crystal  functional  remark  static dielectric constant
a-MgSbSeS (atomic ratio Mg:Sb:Se:S = 8:25:17:50)  ML-DFT (r2SCAN)  a learned potential made the glass  17.1
amorphous As57In18Sb25  ML-DFT (r2SCAN)  a learned potential made the glass  27.3
amorphous Ga49In32Zn10Al9 oxide  ML-DFT (r2SCAN)  a learned potential made the glass  12.8
amorphous La57Ti39As4 oxide  ML-DFT (r2SCAN)  a learned potential made the glass  23.4
amorphous Co68Ta32 oxynitride with 8% N  ML-DFT (r2SCAN)  a learned potential made the glass  16.0
a-Al25.3Y17.6O42.2N14.8  ML-DFT (r2SCAN)  a learned potential made the glass  13.7
a-Sr25Si11.8Lu7O50N6.2  ML-DFT (r2SCAN)  a learned potential made the glass  12.4
amorphous Sb78Ta22 oxide  ML-DFT (r2SCAN)  a learned potential made the glass  17.2
a-Hf0.61Sc0.29Si0.1O0.87N0.66  ML-DFT (r2SCAN)  a learned potential made the glass  22.0
a-Zr27.6Al4.1Si2.4O66  ML-DFT (r2SCAN)  a learned potential made the glass  20.5
a-GeTeSe (atomic ratio Ge:Te:Se = 20:41:39)  ML-DFT (r2SCAN)  a learned potential made the glass  15.5
a-In17.6Sn10.1Al7.5Si2.3O62.5  ML-DFT (r2SCAN)  a learned potential made the glass  13.6
amorphous Hf64Si36 oxynitride with 22% N  ML-DFT (r2SCAN)  a learned potential made the glass  14.4
amorphous As34Se19Te47  ML-DFT (r2SCAN)  a learned potential made the glass  21.8
amorphous Ti53Ta45Ba2 oxide  ML-DFT (r2SCAN)  a learned potential made the glass  24.1
amorphous La65Sb35 oxide  ML-DFT (r2SCAN)  a learned potential made the glass  20.3